| compound | space group | theory | modulus of rigidity (G) [GPa] |
|---|---|---|---|
| La₃Si₄Ni₃B₅ | No. 99 | ML-PBEsol | 91 |
| V₂Mg₃I₆Br₄ | No. 10 | ML-r2SCAN+U+rVV10 | 10.8 |
| Zr₁₁B₁₄Pb₃C₂ | No. 35 | ML-r2SCAN | 108 |
| Tl8Ru8La27 | P-4m2 | ML-r2SCAN | 18.9 |
| PtCu2Zn6 | P-62m | ML-r2SCAN | 35.9 |
| Ga₂InAg₄ | No. 1 | ML-r2SCAN | 20.2 |
| RuAl₈Be₂O₁₆ | No. 161 | ML-r2SCAN | 135 |
| Cd₃ThBaGe₃O₁₂ | No. 61 | ML-r2SCAN+U | 43.0 |
| In₈CoY₂ | No. 123 | ML-r2SCAN | 36.6 |
| Ca2NF | I41/amd | ML-r2SCAN | 52 |
| Ru2ZnSi | P4/mmm | ML-r2SCAN | 113 |
| CdK₄AsP | No. 160 | ML-r2SCAN | 7.5 |
| Sn₂RbI₄Br | No. 14 | ML-r2SCAN | 4.9 |
| EuMg2Bi2 | P-3m1 | ML-r2SCAN+rVV10 | 27.0 |
| La3Os4Ir2 | P-3m1 | ML-r2SCAN+rVV10 | 40.8 |
| Ca₂Sr₂AsF₁₆ | No. 186 | ML-r2SCAN | 20.3 |
| MgCa₂B₃Sb₄ | No. 115 | ML-r2SCAN | 23.6 |
| MnTi₁₇SiAs₇C₁₁ | No. 9 | ML-r2SCAN | 114 |
| Mn3PdN | Pm-3m | ML-r2SCAN | 79 |
| IrAl₂Gd₆O₁₅ | No. 1 | ML-r2SCAN+rVV10 | 75 |
| V2InTe8Se | P4/mcc | ML-r2SCAN+rVV10 | 19.5 |
| HfSc₂CoO₆ | No. 73 | ML-r2SCAN+U | 76 |
| TiCa₃Ba₃S₈ | No. 166 | ML-r2SCAN+rVV10 | 29.8 |
| Zn₂Zr₄Ce₂SbO₃ | No. 119 | ML-r2SCAN | 56 |